These calculated values have been blurred a little, so none is exact.

The table lists the approximate DFT-r2SCAN dopant energy difference (Si₀.₅Ge₀.₅ interior minus Si interior) for Sb_Ge or Sb_Si at the Si₀.₅Ge₀.₅/Si(110) interface (areal density 1.19 × 10¹⁴ cm⁻²) (remark: the alloy is an ordered stand-in) as about 0.1 eV.
The solute energy within In₀.₅Ga₀.₅As referenced to that within InP for Se in place of As or P at the interface of In0.5Ga0.5As on InP(001) (1.43×10¹⁴ per cm²), according to approximate DFT-HSE06, is about -0.10 eV.
Q: What is the approximate DFT-r2SCAN dopant energy difference (Si₀.₅Ge₀.₅ interior minus Si interior) for C_Ge or C_Si at the Si₀.₅Ge₀.₅/Si(110) interface (areal density 1.19 × 10¹⁴ cm⁻²) (remark: the alloy is an ordered stand-in)? A: about 0.0 eV.
Applied to the In₀.₅Ga₀.₅As/InP(001) heterojunction with an interfacial F interstitial (areal density 1.43 × 10¹⁴ cm⁻²), approximate DFT-r2SCAN gives the solute energy within In₀.₅Ga₀.₅As referenced to that within InP as -0.04 eV.
